Estimates for ideal, clean interfaces

compound	functional	remark	ideal work of separation [J/m²]
Ni(001) on a β-silicon nitride-type Si₃N₄(0001) substrate	surrogate r2SCAN+rVV10	this method failed its lab check	2.85
Fm-3m ThN(100) on P4/nmm PrOI(001)	surrogate r2SCAN+rVV10	this method failed a lab check: work of separation	0.48